Machine-learning estimates, not calculations

compound; method; remark; work of separation W_sep [J m-2]
scandium niobate (110) [P2/c] with a FeNi(001) [P4/mmm] overlayer; ML-r2SCAN+rVV10; this method failed a lab check: work of separation; 1.7
titanium aluminide (001) [P4/mmm] with a niobium disilicide (0001) [P6222] overlayer; ML-r2SCAN+rVV10; -; 4.6
magnesium titanate (0001) [R-3] with a carbon(111) [Fd-3m] overlayer; ML-r2SCAN+rVV10; -; 0.1
tin dioxide (100) [P42/mnm] with a BaAgSb(10-12) [P63/mmc] overlayer; ML-r2SCAN+rVV10; -; 1.2